Estimates, from a fitted model

compound | ML-estimated band gap [electron-volts]
RbHgBr3 is 3.02
Fm-3m Sn0.7Ca0.3O is 2.27
K4Hf2S11 is 2.68
LiCaP is 2.27
Ba2V2.85P0.15BiO11 is 2.61
Sr2.91Tb0.09Al2O6 is 5.82
Cs1.9Rb0.1KEuBr6 is 2.54
P61 AlGaS3 is 3.46
Ba2GeSe1.6Te2.4 is 1.31
NdGaHg2S4 is 2.05
BaLaFeSnO6 is 2.22
Sm2Te2O7 is 3.65
P2_12_12_1 BaGeS3 is 3.11
NaHo(Te2O5)2 is 3.87
Fe2NCl3 is 2.56
CsAg3O2 is 1.96
Cd0.02Ga0.98Se0.02P0.98 is 2.27
Na3Li3Si6AsP9 is 1.96
CaBe0.85Cu0.15B2O5 is 3.85
Imm2 Cu2Si0.4Ge0.6Se3 is 1.05
Ba1.8Sr0.2CoMoS6 is 0.86
LiNb0.91Ta0.09O3 is 3.86
BaCa(O2)2 is 4.34
In4Te5 is 0.50
Na2SnZnSe4 is 2.05
CdPb6S3O16 is 3.93
RuSSe is 1.14
TlGa3As2Se10 is 1.83
NiC2(ON)2 is 3.43
Pm2FeSeO6 is 2.15
CFO3Y is 7.22
Pc AlSeI7 is 1.66